{"formula": "YSc2ZrSb2", "sg": "P4/m", "xc": "ML-r²SCAN", "ħω_p (intraband, unscreened) [eV]": 2.28}
{"formula": "Ta2Co2In", "sg": "#127", "xc": "ML-r²SCAN", "interband ε2 at 0.75 eV": 33.8}
{"formula": "Y4V2O", "sg": "I4/mmm", "xc": "ML-r²SCAN", "DOS at the Fermi level [per eV per atom]": 0.549}
{"formula": "MgPd2Zn5", "sg": "#55", "xc": "ML-r²SCAN", "lowest plasmon energy [eV]": 12.7}
{"formula": "silver fluorosulfate", "sg": "#12", "xc": "ML-r2SCAN+rVV10", "electron effective mass mn* (density of states) [mₑ]": 0.58}
{"formula": "Cr2PaO6", "sg": "C2/c", "xc": "ML-r²SCAN", "intensity reflection coefficient at 650 nm [%]": 15.2}
{"formula": "amorphous Ta66Y34 oxide", "xc": "ML-r2SCAN with HSE06's shift", "remark": "a learned potential made the glass; this method failed a lab check", "index of refraction (n) for 633 nm light": 2.070}
{"formula": "Sr2Bi3", "sg": "P21/c", "xc": "ML-HSE06", "predicted band gap including spin-orbit coupling [eV]": 0.00}